In place of calculations or measurements, all entries below give a machine-learned model's estimate of what the named method would yield. Some random noise has been added.

Checked the ML-estimated HSE06 complex binding energy (sum of the two neutral formation energies minus that of the neutral pair) for an extra Ag atom between lattice sites with substitutional vanadium on the Si site as its nearest neighbour in SiGe, ordered as zinc blende (the real alloy is random) and got 2.0 eV.
ML-estimated HSE06 | the nearest-neighbour configuration of the vanadium-on-Ge substitution and interstitial vanadium in Ge | neutral-pair binding energy | 2.20 eV
In this work, the interstitial binding energy (relative to the existing neutral cluster and a distant neutral interstitial, positive if bound) for an extra Nb atom between lattice sites trapped by a vacancy whose nearest neighbours include two Ga in Ge at the ML-estimated HSE06 level is 2.7 eV.
ML-estimated HSE06 interstitial detachment energy (cost of moving the added interstitial far from the cluster, all species neutral) for the Al_i defect held at a vacancy decorated with one C on adjacent substitutional sites in silicon: about 6.22 eV.
The interstitial binding energy (relative to the existing neutral cluster and a distant neutral interstitial, positive if bound) obtained with ML-estimated HSE06 for the Pd interstitial trapped by a dopant-vacancy complex of composition InV in Si is 3.44 eV.
